## rhombohedral NaHgSeS (R3m)
ML-DFT-r2SCAN results
hole effective mass along the c axis: 2.2 m_e

## monoclinic Cu3Ti(AsO4)4 (Pm)
ML-DFT-r2SCAN results
hole effective mass along the c axis: 5 m_e

## TlYGeCl6 (P312)
ML-r2SCAN+rVV10 results
hole effective mass along the c axis: 2.3 m_e

## monoclinic Al39HfN40 (Cm)
ML-DFT-r2SCAN results
hole effective mass along the c axis: 4 m_e

## GaSnBrCl4 (C2/m)
ML-r2SCAN+rVV10 results
hole effective mass along the c axis: 1.7 m_e

## rhombohedral Mn3B7O13Cl (R3c)
ML-r2SCAN+U results
hole effective mass along the c axis: 14 m_e

## rhombohedral Rb3VO3Se (R3c)
ML-r2SCAN+rVV10 results
hole effective mass along the c axis: 11 m_e

## rhombohedral MgSr7MnTi7O24 (R3m)
ML-r2SCAN+U results
hole effective mass along the c axis: 2.2 m_e

## orthorhombic SrSi6N8 (Imm2)
ML-DFT-r2SCAN results
hole effective mass along the c axis: 2.5 m_e

## monoclinic Sr16Ni15OsO48 (Cm)
ML-r2SCAN+U results
hole effective mass along the c axis: 8 m_e

## monoclinic Ca3V4(PO4)6 (P2_1)
ML-r2SCAN+U results
hole effective mass along the c axis: 15 m_e

## monoclinic ZrBi2F8 (C2/m)
ML-DFT-r2SCAN results
hole effective mass along the c axis: 1.4 m_e

## monoclinic Cs4TiTlF11 (P2_1/c)
ML-DFT-r2SCAN results
hole effective mass along the c axis: 30 m_e

## Se4H6CuO5 (Pmn21)
ML-r2SCAN+rVV10 results
hole effective mass along the c axis: 4 m_e

## rhombohedral Sr7Ti(BO3)6 (R-3)
ML-DFT-r2SCAN results
hole effective mass along the c axis: 10 m_e

## CsLiCdO2 (C2/m)
ML-DFT-r2SCAN results
hole effective mass along the c axis: 2.7 m_e

## rhombohedral Mg3Al2S6 (R3)
ML-r2SCAN+rVV10 results
hole effective mass along the c axis: 2.4 m_e

## trigonal Rb3Bi(AsO4)2 (P-3m1)
ML-DFT-r2SCAN results
hole effective mass along the c axis: 2.7 m_e

## monoclinic Zr2Ag2Sn5HgSe16 (P2_1/c)
ML-r2SCAN+rVV10 results
hole effective mass along the c axis: 2.1 m_e

## Lu2TiUO8 (I-4m2)
ML-r2SCAN+U results
hole effective mass along the c axis: 4 m_e

## KAlTe2 (I4/mcm)
ML-r2SCAN+rVV10 results
hole effective mass along the c axis: 1.3 m_e

## PbAl2Se2S2 (Cccm)
ML-r2SCAN+rVV10 results
hole effective mass along the c axis: 0.8 m_e

## orthorhombic Tl2FeF5 (Cmcm)
ML-DFT-r2SCAN results
hole effective mass along the c axis: 1.7 m_e

## trigonal Cs4Rb2Np2PaAg3I18 (P-3m1)
ML-r2SCAN+U+rVV10 results
hole effective mass along the c axis: 10 m_e